Estimates, from a fitted model

compound | ML-estimated volume per atom [Å³]
Ba2MnSi2BrO7 | 16.39
Mo2Pr2Te3 | 25.7
Ca3Mg3TeP2O14 | 12.19
Cr4O4As2S4Cl3 | 18.41
hexagonal LiTi2BPdO11 [P6_122, hexagonal] | 12.99
DySbPd | 22.9
Cs2In10Mo3Pb3S28 | 25.4
LaTiAuO | 18.14
Sr2LaTaO6 | 14.90
NdB2Rh2C | 12.57
LaBiTePO0.37F0.63 | 24.9
Nd2Al3Si3Mo4 | 17.69
Zn7As10 | 20.8
Cs6O6S | 25.8
H2C6Br2IF | 17.35
LaH7C2SO8 | 10.19